Calculated results with some random noise added

Formula & System & Functional & Remark & Result \\
\hline
3C-SiC & N on the C sublattice immediately neighbouring a vacant C site & approximate HSE06 & - & energy of the +1/0 transition above the valence band top 1.85 eV \\
silicon & one N atom in an interstitial position adjacent to one Sb atom in place of a host Si atom & approximate HSE06 & - & binding energy for Sb_Si(+1) + N_i(0) → Sb_Si–N_i(+1) 0.14 eV \\
baddeleyite-type HfO2 & niobium on the hafnium site beside substitutional lutetium on the hafnium sublattice & approximate HSE06 & - & transition level above valence band (0/-1) 4.06 eV \\
α-quartz SiO2 & nearest-neighbour configuration of an extra H atom between lattice sites and the Mg-on-Si substitution & approximate HSE06 & Mg_Si–H_i(-3) is lower with its parts further apart; the host may rearrange around Mg_Si–H_i(-3); Mg_Si–H_i(-3) may not be converged & binding energy (positive if they attract) (Mg_Si(-2) + H_i(-1) → Mg_Si–H_i(-3)) -1.18 eV \\
sapphire (Al2O3) & Cl on O's site next to a vacancy of Al & approximate HSE06 & Cl_O–v_Al(+3) can rearrange into a lower defect; Cl_O–v_Al can rearrange into a lower defect; v_Al(+3) can rearrange into a lower defect; the host may rearrange around v_Al(+3); v_Al can rearrange into a lower defect & binding energy with the Fermi level at the valence band's top 2.32 eV \\